According to ML-r2SCAN+rVV10, amorphous Sb61Se11S28 (remark: a learned potential made the glass) has a ρ of 5.2 g/cm3.
At the ML-r2SCAN level, amorphous Zr82Te4Si7Cu7 (remark: a learned potential made the glass) shows a ρ of 6.5 g/cm3.
According to ML-r2SCAN+rVV10, amorphous Hf₀.₆₇Si₀.₁₃Mg₀.₁₁Al₀.₀₉O₁.₈₄₅ (remark: a learned potential made the glass) has a ρ of 7.6 g/cm3.
According to ML-r2SCAN+rVV10, amorphous Al74La26 oxynitride with 50% N (remark: a learned potential made the glass) has a ρ of 4.3 g/cm3.
According to ML-r2SCAN+rVV10, amorphous In₀.₆₁Si₀.₂₁Hf₀.₁₅Sn₀.₀₃O₁.₆₉₅ (remark: a learned potential made the glass) has a ρ of 6.4 g/cm3.
According to ML-r2SCAN+rVV10, amorphous Y₀.₅₄Zr₀.₃₁Bi₀.₁₅O₁.₆₅₅ (remark: a learned potential made the glass) has a ρ of 5.9 g/cm3.
At the ML-r2SCAN+rVV10 level, amorphous Ta₀.₄₅Sb₀.₂₂S₀.₃₃ (remark: a learned potential made the glass) shows a ρ of 9.8 g/cm3.
According to ML-r2SCAN+rVV10, amorphous La39Ta33Nb28 oxide (remark: a learned potential made the glass) has a ρ of 6.4 g/cm3.